| Compound | Symmetry | Case | Functional | Remark | Result |
|---|---|---|---|---|---|
| Sr₂PO₄ | I4/mmm, No. 139 | - | ML-PBEsol | - | K0 116 GPa |
| Sr₅MgIrAu₆ (101̄0) surface | P3m1, No. 156 | - | ML-r²SCAN | - | work function φ 2.69 eV |
| Nb6VRu5 | Cmmm | (131) surface | ML-RPBE | - | RPBE ΔE_ads(*O) -2.13 eV |
| Ba₈Gd₂Si₂Tc₂O₁₉ | R3̄c, No. 167 | - | ML-r2SCAN+U | - | high-frequency dielectric constant ε∞ 4.10 |
| a-SiB₁.₀₄₁ (2.061 g/cm3) | - | - | ML-r2SCAN+rVV10 | a learned potential made the glass | energy of formation from the elements 0.36 eV atom⁻¹ |
| La₄Rh₃/In₂AsP(001) | - | - | ML-r²SCAN | - | interface energy E_int -1.45 J/m² |
| Ag5SbTe6 | Imm2 | - | ML-r²SCAN | - | modulus of elasticity in shear 13.2 GPa |
| PbB2Se4 | I422, tetragonal | Er dopant on a Pb site | ML-r2SCAN with HSE06 band edges | further charges may be stable; 4f levels left out | (+/0) defect level above the top of the valence band 1.93 eV |
| Cu₃HfO₅ | P3̄, No. 147 | - | ML-r²SCAN | - | hole effective mass 4.4 mₑ |
| GdHfNiRh | Pmc2₁, No. 26 | - | ML-r²SCAN | - | ħω_p 3.41 eV |
| YIrH6 | P3221 | Y vacancy | ML-DD-RSH-CAM | further charges may be stable | (0/-) defect level above the top of the valence band 1.43 eV |
| C₈H₁₇N₃O₄S₂ | P2₁, No. 4 | - | ML-r²SCAN | - | conduction-band effective mass 7.2 mₑ |